Estimates only: a machine-learned model predicted what each named method would give, and no value below is a calculation or measurement. Some random noise has been added.

In the ML-estimated HSE06 description of the Ga-on-Y substitution and a vacancy left by a missing O atom on neighbouring sites in bixbyite Y2O3, the neutral binding energy (referenced to the two isolated neutral defects, positive if pairing is favoured) is about 1.0 eV.
The table lists the ML-estimated HSE06 neutral complex binding energy for Ag substituting for Si and a single Cr interstitial side by side in SiGe, ordered as zinc blende (the real alloy is random) as 1.9 eV.
We report the ML-estimated HSE06 pairwise binding energy for a defect pair in Al2O3 (R-3c) with the F_O substitutional defect next to an interstitial S atom (remark: all defects neutral) as 3.62 eV.
The short answer is that the ML-estimated r2SCAN relaxed separation work for CoAl(110) on rock salt-type MgO(001) with an amount of S equivalent to 0.10 ML between them (remark: not checked against measurements) is 0.0 J/m2.
Estimated binding energy (neutral pair relative to its separate neutral parts, positive if bound) for one Fe atom in an interstitial position and Fe at a site normally held by Ge in adjacent positions in the germanium lattice (ML-estimated HSE06): about 2.0 eV.
In ML-estimated HSE06, the defect-defect binding energy associated with a pair of adjacent defects in SrTiO3 comprising N at an interstitial site and Ta on the Sr sublattice (remark: all defects neutral) is about 4.7 eV.
According to ML-estimated HSE06, the neutral-interstitial binding energy for one H atom in an interstitial position bound to a dopant-vacancy complex of composition S2V in Ge (Fd-3m) equals 1.9 eV.
Within ML-estimated r2SCAN, the interfacial segregation energy (energy at the preferred interface site, taking the semiconductor interior as zero) for an interstitial Zr atom at an interface site in the amorphous Ta0.6Si0.4O2.3/Si(001) stack (remark: an idealized interface; a learned potential made the glass) comes to about -2.01 eV.
Question: For a defect pair in GaSb (F-43m) with Nb on the Ga sublattice next to Cl at a site normally held by Sb, what is the neutral binding energy (referenced to the two isolated neutral defects, positive if pairing is favoured) in ML-estimated HSE06? Answer: 1.0 eV.
